# Values estimated by a neural network for known or invented materials

[ML-r2SCAN meta-GGA] SmSnF7 (No. 14): α_V/3 at 300 K = 12 ppm/K